Machine-learning estimates, not calculations

film of Zr₂Ni(211) (I4/mcm) on KNdTe₂(101̄4) (R3̄m)
functional: ML-predicted r2SCAN+rVV10
remark: this method failed a lab check: work of separation
work of separation (WoS): 1.43 J m⁻²

film of ditantalum boride (101) (I4/mcm) on Gd₂BiO₂(101) (I4/mmm)
functional: ML-predicted r2SCAN+rVV10
work of separation (WoS): 2.57 J m⁻²

P63/mmc Sm(0001) on C2/m Sc2Si2O7(010)
functional: ML-predicted r2SCAN+rVV10
remark: this method failed a lab check: work of separation
work of separation (WoS): 1.58 J m⁻²

film of zinc sulfide (110) (F4̄3m) on aluminum niobate (201̄) (C2/m)
functional: ML-predicted r2SCAN+rVV10
work of separation (WoS): 0.39 J m⁻²

film of holmium monotelluride (100) (Fm3̄m) on NdCd(100) (Pm3̄m)
functional: ML-predicted r2SCAN+rVV10
work of separation (WoS): 1.33 J m⁻²

film of hafnium dihydride (101) (I4/mmm) on copper disulfide (110) (Pa3̄)
functional: ML-predicted r2SCAN+rVV10
work of separation (WoS): 2.8 J m⁻²

film of titanium trialuminide (112) (I4/mmm) on nickel monoaluminide (110) (Pm3̄m)
functional: ML-predicted r2SCAN+rVV10
work of separation (WoS): 2.98 J m⁻²

P4/mbm Hf3Si2(110) on I4/mcm W5Si3(101)
functional: ML-predicted r2SCAN+rVV10
work of separation (WoS): 4.91 J m⁻²

film of platinum(110) (Fm3̄m) on titanium nitride (100) (Fm3̄m)
functional: ML-predicted r2SCAN+rVV10
work of separation (WoS): 2.81 J m⁻²

film of LiPd(0001) (P6̄m2) on titanium(0001) (P6₃/mmc)
functional: ML-predicted r2SCAN+rVV10
work of separation (WoS): 4.61 J m⁻²

film of cesium lead fluoride (100) (Pm3̄m) on thorium disulfide (011) (Pnma)
functional: ML-predicted r2SCAN+rVV10
work of separation (WoS): 0.78 J m⁻²

Pn-3m Ag2O(110) on R-3m KNdTe2(10-14)
functional: ML-predicted r2SCAN+rVV10
work of separation (WoS): 1.36 J m⁻²

film of ruthenium dioxide (100) (P4₂/mnm) on BaPd(010) (Cmcm)
functional: ML-predicted r2SCAN+rVV10
work of separation (WoS): 2.18 J m⁻²

film of tungsten carbide (101̄0) (P6̄m2) on strontium dialuminate (100) (C2/c)
functional: ML-predicted r2SCAN+rVV10
remark: this method failed a lab check: work of separation
work of separation (WoS): 0.7 J m⁻²

F-43m CdSe(110) on P63/mmc K3Bi(0001)
functional: ML-predicted r2SCAN+rVV10
work of separation (WoS): 0.57 J m⁻²

film of aluminum nitride (101̄0) (P6₃mc) on barium aluminate (101̄0) (P6₃22)
functional: ML-predicted r2SCAN+rVV10
work of separation (WoS): 3.27 J m⁻²

pentatungsten trisilicide (101) covered by Cu₃Au(111)
functional: ML-predicted r2SCAN+rVV10
remark: this method has passed no lab check, and failed one on pairs that react
interfacial cleavage energy: 3.39 J m⁻²

platinum silicide (111) covered by rhodium(001)
functional: ML-predicted r2SCAN+rVV10
remark: this method has passed no lab check, and failed one on pairs that react
interfacial cleavage energy: 4.29 J m⁻²

film of trichromium silicide (100) (Pm3̄n) on LaCd(100) (Pm3̄m)
functional: ML-predicted r2SCAN+rVV10
work of separation (WoS): 3.05 J m⁻²

Pm-3m LaPd3(110) on P-421m BaSe3(100)
functional: ML-predicted r2SCAN+rVV10
remark: this method failed a lab check: work of separation
work of separation (WoS): 2.01 J m⁻²

R-3m LaCuO2(01-12) on Pnma Sn2S3(001)
functional: ML-predicted r2SCAN+rVV10
work of separation (WoS): 0.48 J m⁻²

cuprous oxide (111) covered by lead(001)
functional: ML-predicted r2SCAN+rVV10
remark: this method failed a lab check: a work of adhesion's change between two substrates
interfacial cleavage energy: 1.11 J m⁻²

film of Ti₂AlC(0001) (P6₃/mmc) on KDyS₂(0001) (R3̄m)
functional: ML-predicted r2SCAN+rVV10
remark: this method failed a lab check: work of separation
work of separation (WoS): 0.38 J m⁻²

B-terminated dimolybdenum boride (001) covered by cerium(111)
functional: ML-predicted r2SCAN+rVV10
remark: this method has passed no lab check, and failed one on pairs that react
interfacial cleavage energy: 3.45 J m⁻²

film of magnesium titanate (0001) (R3̄) on zinc metatitanate (0001) (R3̄)
functional: ML-predicted r2SCAN+rVV10
work of separation (WoS): 2.48 J m⁻²

film of barium magnesium fluoride (010) (Cmc2₁) on yttrium dititanate (110) (Fd3̄m)
functional: ML-predicted r2SCAN+rVV10
work of separation (WoS): 0.74 J m⁻²

film of indium(001) (I4/mmm) on Fe₃Al₂Si₃(001) (P1̄)
functional: ML-predicted r2SCAN+rVV10
remark: this method failed a lab check: work of separation
work of separation (WoS): 2.29 J m⁻²

film of YGe₃(010) (Cmcm) on chromium monoboride (111) (Cmcm)
functional: ML-predicted r2SCAN+rVV10
work of separation (WoS): 2.89 J m⁻²

film of aluminum(111) (Fm3̄m) on palladium diarsenide (100) (Pa3̄)
functional: ML-predicted r2SCAN+rVV10
work of separation (WoS): 1.63 J m⁻²

film of hafnium diselenide (0001) (P3̄m1) on Ba₃P₄(010) (Fdd2)
functional: ML-predicted r2SCAN+rVV10
work of separation (WoS): 0.58 J m⁻²

Fm-3m Cu(100) on Pm-3n Cr3Si(110)
functional: ML-predicted r2SCAN+rVV10
work of separation (WoS): 4.1 J m⁻²

baddeleyite-type zirconia(001) covered by titanium nitride (001)
functional: ML-predicted r2SCAN+rVV10
remark: this method failed a lab check: a work of adhesion's change between two substrates
interfacial cleavage energy: 1.09 J m⁻²